Approximate values from a learned model (not calculations):

Calculations on Mn2(HNbO3)F2 (Pca21) with ML-r2SCAN+U shifted to the HSE06 gap yield a birefringence at 589 nm of 0.084. Calculations on Li4GaRh3O8 (R-3m) with ML-r2SCAN shifted to the HSE06 gap yield a birefringence at 589 nm of 0.26.